Li2BaMg3F12 in R-3m
functional: ML-HSE06
estimated VBM–CBM gap: 0.72 eV

Sr5P2O8 in Pmn21
functional: ML-HSE06
estimated VBM–CBM gap: 3.18 eV

C₆H₁₃Cl₂HfP₅O₄ in P1̄
functional: ML-HSE06
estimated VBM–CBM gap: 4.81 eV

KZr2Al2N5 in C2
functional: ML-HSE06
estimated VBM–CBM gap: 3.19 eV

Ba2GeSe2S2 in P21/m
functional: ML-HSE06
estimated VBM–CBM gap: 2.80 eV

HgCd3Te4 in I-42m
functional: ML-HSE06+D3
estimated VBM–CBM gap: 1.17 eV

ruthenium iron titanium oxide Ru₅Fe₃Ti₂O₁₀ in P1
functional: ML-HSE06
estimated VBM–CBM gap: 0.14 eV

O₂YPb₂ in C2/m
functional: ML-HSE06
estimated VBM–CBM gap: 0.00 eV

Na3Ba2US6 in C2/m
functional: ML-DD-r2SCANH with spin-orbit coupling
estimated VBM–CBM gap: 3.21 eV

Ca3TaO6 in P21/c
functional: ML-HSE06
estimated VBM–CBM gap: 0.00 eV

ordered Ga₀.₂₅Al₁.₇₅O₃ in R3̄
functional: ML-HSE06
estimated VBM–CBM gap: 7.66 eV

thallium calcium plutonium oxide Tl₄CaPu₃O₁₂ in Im3̄m
functional: ML-HSE06
estimated VBM–CBM gap: 1.61 eV

K₉Rb₃Np₁₂Sb₄S₃₂ in Pmm2
functional: ML-HSE06
estimated VBM–CBM gap: 1.21 eV

lanthanum yttrium oxide LaY₃O₆ in C2/c
functional: ML-GW (G0W0@r2SCAN)
estimated VBM–CBM gap: 6.02 eV

Ba5(BO3)3(CN) in C2221
functional: ML-HSE06
estimated VBM–CBM gap: 5.08 eV

CsNa2Pt9 in P1
functional: ML-HSE06
estimated VBM–CBM gap: 0.00 eV